According to ML-r2SCAN+rVV10, Fe(110) on MoSi2(001) (molybdenum disilicide structure) has an interlayer distance at the interface of 1.83 Å.
According to ML-r2SCAN+rVV10, the Li$_{2}$SiO$_{3}$ (100) (lithium metasilicate structure)/Pb (001) interface has an interlayer distance at the interface of 3.04 Å.
According to ML-r2SCAN+rVV10, the LiTaO$_{3}$ (11$\bar{2}$0) (lithium niobate structure)/Sn (100) interface has an interlayer distance at the interface of 2.18 Å.
According to ML-r2SCAN+rVV10, the BaWO$_{4}$ (101) (scheelite structure)/Ag (111) interface has an interlayer distance at the interface of 2.66 Å.
According to ML-r2SCAN+rVV10, Cr(110) on BaF2(111) (fluorite structure) has an interlayer distance at the interface of 1.89 Å.
According to ML-r2SCAN+rVV10, the N-terminated Ta$_{2}$N (11$\bar{2}$1) (ε-Fe2N structure)/Pt (111) interface has an interlayer distance at the interface of 1.55 Å.
According to ML-r2SCAN+rVV10, the TaB (101) (CrB structure)/La (111) interface has an interlayer distance at the interface of 2.12 Å.
According to ML-r2SCAN+rVV10, the OsB$_{2}$ (110) (ruthenium diboride structure)/Mo (110) interface has an interlayer distance at the interface of 1.81 Å.